Estimates, from a fitted model

# ML-estimated longitudinal sound velocity [m/s]; ML-estimated melting point T_m [K]; ML-estimated highest phonon frequency [cm⁻¹]
Bi₀.₀₁Ge₀.₀₂₃₄Mg₂Si₀.₃₆₆₆Sn₀.₆ (Fm3̄m), 5625, 1157, 270
Mn₃Mo₀.₀₅W₁.₉₅O₇, 5344, 1665, 750
NdY₁.₂Dy₀.₈Ni₉, 4800, 1543, 290
NbSi₂As₂, 6320, 1577, 430
CoSbTe, 4800, 1258, 270
Ba₀.₇Na₀.₃, 2200, 707, 120
K₈Zn₁₆.₀₄Cu₁.₉₆Sb₂₈, 3400, 834, 210
Li₆Ca₂Ni₃Sn₄, 4400, 1092, 420
CaK₄WO₆, 4600, 1338, 780
Ca₀.₇Sr₀.₃Co₁.₉As₂, 4600, 1384, 280
Rb₄Hg₃Pt₂I₆Cl₁₂, 2200, 581, 320
SrBe₂Sb₂, 4500, 1512, 470
Pr₆WO₁₂, 5391, 2246, 740
YNbIr, 4400, 1986, 230
Co₄Sb₁₀.₄₇Sn₁.₅₃, 4700, 1076, 260
Al₀.₇₂In₀.₂₈Cl₃, 3000, 442, 500